crystal	space group	case	method	remark	result
triclinic Al2Nb2Sc2LiN7	P1	-	ML-r²SCAN	-	plasma frequency 2.70 eV
InGaO3(11-20)/ZnSb(001) heterostructure	-	-	ML-r²SCAN+rVV10 with HSE06 band edges	-	valence offset (film less substrate) -3.17 eV
tetragonal Be4SiC3	I-4m2	native silicon interstitial (Si(i))	ML-r²SCAN with HSE06 band edges	further charges may be stable	transition level above valence band (+1/0) 1.78 eV
orthorhombic BeCaSe2(010) slab	Pmn21	-	ML-r²SCAN+rVV10	-	ionization energy 5.32 eV